Estimates, from a fitted model

Each compound, then its ML-estimated highest phonon frequency [THz]
CoCaSr<sub>2</sub>O<sub>6</sub> 20.7
SrH<sub>4</sub>Ba<sub>2</sub>I<sub>2</sub>O<sub>4</sub> 76.9
GaZnTmO<sub>4</sub> 20.7
Ba<sub>6</sub>H<sub>4</sub>N<sub>2</sub>O<sub>5</sub> 69.6
LaAl<sub>3</sub>B<sub>4</sub>O<sub>12</sub> 41.0
Cu<sub>2</sub>Tl<sub>0.3</sub>Ag<sub>1.7</sub>O<sub>3</sub> 18.7
FeRb<sub>3</sub>O<sub>4</sub> 22.5
FeZn<sub>3</sub>Li<sub>2</sub>O<sub>8</sub> 22.4
Mg3Gd2Si3O12 29.8
CrH<sub>2</sub>O<sub>2</sub> 98.2
CuS<sub>2</sub>Cl 12.9
K3Cr2I9 6.94
InO<sub>2</sub> 22.6
La<sub>0.008</sub>Y<sub>0.992</sub>As<sub>0.99</sub>P<sub>0.01</sub>O<sub>4</sub> 26.7
hexagonal ZnHo<sub>6</sub>Te<sub>2</sub> (No. 189) 5.16
Ba<sub>2</sub>NaClO<sub>6</sub> 25.3
CaGeN2 24.2
SnCaAs<sub>2</sub>O<sub>8</sub> 28.3
GaI<sub>7</sub>Pb<sub>2</sub> 5.31
Ba<sub>2</sub>Si<sub>4</sub>C<sub>3</sub> 24.9
TiC<sub>0.34</sub>N<sub>0.66</sub> 19.6
K2Co(MoO4)2 28.1
PtCs<sub>2</sub>N<sub>2</sub> 32.2
ZnMnDy<sub>2</sub>O<sub>6</sub> 19.7
Sn<sub>3</sub>Cu 4.92
Sr<sub>2</sub>K<sub>2</sub>TeO<sub>6</sub> 20.9
orthorhombic IrNbSe<sub>4</sub> (No. 31) 8.92
Rb2Li3AlO4 23.3
cubic In<sub>3</sub>Eu (No. 221) 4.42
Ga<sub>3</sub>Lu<sub>8</sub>GdO<sub>18</sub> 21.2
CrOCl<sub>0.89</sub>Br<sub>0.11</sub> 19.2
Na<sub>3</sub>SI 7.15